At the ML-HSE level, rhombohedral Tm3InO6 (R-3) shows an ε_s of 12.